ScAl$_{3}$(100) deposited on ZrO$_{2}$(112) (I4$_{1}$/amd) | ML-r2SCAN+rVV10 with HSE06 band edges (remark: this method failed a lab check) | electron barrier 0.82 eV
LaPd$_{3}$(111) deposited on AlInN$_{2}$(010) [wurtzite (10-10)] | ML-r2SCAN+rVV10 with HSE06 band edges (remark: this method failed a lab check) | electron barrier 0.86 eV
Mo(100) deposited on Rb$_{3}$AuO(100) | ML-r2SCAN+rVV10 with HSE06 band edges (remark: this method failed a lab check) | electron barrier -0.05 eV
Pbcn W2C(101) on P63/mmc BaAgP(0001), fit 2 | ML-r2SCAN+rVV10 with HSE06 band edges (remark: this method failed a lab check) | electron barrier 0.60 eV
TiGe$_{2}$(010) deposited on MgO(100), lattice match 2 | ML-r2SCAN+rVV10 with HSE06 band edges (remark: this method failed a lab check) | electron barrier 4.30 eV
P42/mnm TaO2(100) on P-3m1 CaZn2P2(0001) | ML-r2SCAN+rVV10 with HSE06 band edges (remark: this method failed a lab check) | electron barrier 1.06 eV
MoP(0001) deposited on Li$_{3}$TaO$_{4}$(001), lattice match 2 | ML-r2SCAN+rVV10 with HSE06 band edges (remark: this method failed a lab check) | electron barrier 1.89 eV
HfMo$_{2}$(100) deposited on CaSnF$_{6}$(01$\bar{1}$2) | ML-r2SCAN+rVV10 with HSE06 band edges (remark: this method failed a lab check) | electron barrier 0.78 eV
Pm-3m NbRh3(110) on F-43m ScPdSb(110) | ML-r2SCAN+rVV10 with HSE06 band edges (remark: this method failed a lab check) | electron barrier 0.54 eV
P63/mmc Ti2AlC(0001) on Pnma Mg2SiO4(100) | ML-r2SCAN+rVV10 with HSE06 band edges (remark: this method failed a lab check) | electron barrier 1.59 eV
Cmcm Hf3AlN(001) on P-3m1 Ge2As2Te5(0001) | ML-r2SCAN+rVV10 with HSE06 band edges (remark: this method failed a lab check) | electron barrier 0.07 eV
Fm-3m Cu(100) on R3m MoS2(0001) | ML-r2SCAN+rVV10 with HSE06 band edges (remark: this method failed a lab check) | electron barrier 0.51 eV
Co$_{2}$Si(001) deposited on OsAl$_{2}$(101), lattice match 3 | ML-r2SCAN+rVV10 with HSE06 band edges (remark: this method failed a lab check) | electron barrier 0.82 eV
Fd-3m MgCu2(100) on Cmcm InI(010) | ML-r2SCAN+rVV10 with HSE06 band edges (remark: this method failed a lab check) | electron barrier 0.52 eV
P63/mmc Hf(0001) on I41/amd HfSiO4(110) | ML-r2SCAN+rVV10 with HSE06 band edges (remark: this method failed a lab check) | electron barrier 1.89 eV
Ti$_{3}$AlC(100) deposited on P(010) | ML-r2SCAN+rVV10 with HSE06 band edges (remark: this method failed a lab check) | electron barrier 0.27 eV
SmRh(110) deposited on Ba$_{3}$P$_{4}$(010) | ML-r2SCAN+rVV10 with HSE06 band edges (remark: this method failed a lab check; 4f levels left out) | electron barrier 0.15 eV
TiSi(110) deposited on SrN$_{2}$O$_{6}$(100) | ML-r2SCAN+rVV10 with HSE06 band edges (remark: this method failed a lab check) | electron barrier 0.97 eV
Lu(0001) deposited on CeO$_{2}$(111) | ML-r2SCAN+rVV10 with HSE06 band edges (remark: this method failed a lab check) | electron barrier 0.72 eV
ThNi$_{2}$(0001) deposited on LiF(100) | ML-r2SCAN+rVV10 with HSE06 band edges (remark: this method failed a lab check) | electron barrier 5.54 eV
Pt(111) deposited on AlInAs$_{2}$(100) [zincblende (110)] | ML-r2SCAN+rVV10 with HSE06 band edges (remark: this method failed a lab check) | electron barrier 0.49 eV
Pm-3m ScRh3(100) on Pnma LaBO3(011) | ML-r2SCAN+rVV10 with HSE06 band edges (remark: this method failed a lab check) | electron barrier 2.60 eV
P6/mmm TiB2(10-12) on Fd-3m MgIn2S4(100) | ML-r2SCAN+rVV10 with HSE06 band edges (remark: this method failed a lab check) | electron barrier 0.43 eV
MoB(001) deposited on In$_{2}$O$_{3}$(100), lattice match 2 | ML-r2SCAN+rVV10 with HSE06 band edges (remark: this method failed a lab check) | electron barrier -0.14 eV
Na(100) deposited on CaMg$_{2}$Bi$_{2}$(0001) | ML-r2SCAN+rVV10 with HSE06 band edges (remark: this method failed a lab check) | electron barrier 0.27 eV
Ni$_{3}$P(101) deposited on BiF$_{3}$(010) | ML-r2SCAN+rVV10 with HSE06 band edges (remark: this method failed a lab check) | electron barrier 1.58 eV
Ru(0001) deposited on Ca$_{2}$ZnN$_{2}$(001) | ML-r2SCAN+rVV10 with HSE06 band edges (remark: this method failed a lab check) | electron barrier 1.04 eV
P63/mmc C(0001) on R3m GeTe(11-20) | ML-r2SCAN+rVV10 with HSE06 band edges (remark: this method failed a lab check) | electron barrier 0.49 eV
NbSe$_{2}$(0001) deposited on hexagonal GaN(11$\bar{2}$0) | ML-r2SCAN+rVV10 with HSE06 band edges (remark: this method failed a lab check) | electron barrier 2.27 eV
SrPd$_{2}$(100) deposited on BaMg$_{2}$Bi$_{2}$(0001) | ML-r2SCAN+rVV10 with HSE06 band edges (remark: this method failed a lab check) | electron barrier 0.50 eV
Al(100) deposited on SrTe(100) | ML-r2SCAN+rVV10 with HSE06 band edges (remark: this method failed a lab check) | electron barrier 0.99 eV
TiN(100) deposited on PbClF(001) | ML-r2SCAN+rVV10 with HSE06 band edges (remark: this method failed a lab check) | electron barrier -0.23 eV